# A fitted model's guesses for known or invented materials

La3TaO7(001) [Cmcm]/ScAlN2(110) [Pmc21] [wurtzite (10-10)] junction, lattice match 3 by ML-r²SCAN+rVV10 with HSE06 band edges => valence band offset E_v(La3TaO7) − E_v(ScAlN2) -1.17 eV